Estimated by a model fitted to DFT

* I4/m Zr5Te4(110) on Fm-3m Au(111): ML-predicted r2SCAN+rVV10 work of separation (WoS) 1.51 J/m^2
* Cmcm ScSi(001) on P6/mmm SrAg5(11-21): ML-predicted r2SCAN+rVV10 work of separation (WoS) 1.75 J/m^2
* interface between In(101) and BaF2(110): ML-predicted r2SCAN+rVV10 (remark: this method failed a lab check: a work of adhesion's change between two substrates) interfacial cleavage energy 0.35 J/m^2
* ZrSi(111) (Cmcm) grown on Pd(111) (Fm-3m): ML-predicted r2SCAN+rVV10 work of separation (WoS) 4.12 J/m^2
* interface between Ni(001) and Sc-terminated ScB2(11−21): ML-predicted r2SCAN+rVV10 (remark: this method has passed no lab check, and failed one on pairs that react) interfacial cleavage energy 3.9 J/m^2
* Ta5Si3(110) (I4/mcm) grown on Na3P(0001) (P63/mmc): ML-predicted r2SCAN+rVV10 (remark: this method failed a lab check: work of separation) work of separation (WoS) 1.76 J/m^2
* YbPd(111) (Pm-3m) grown on RuAl(110) (Pm-3m): ML-predicted r2SCAN+rVV10 work of separation (WoS) 2.96 J/m^2
* Ti2O3(0001) (R-3c) grown on Ti2O(0001) (P-3m1): ML-predicted r2SCAN+rVV10 work of separation (WoS) 3.42 J/m^2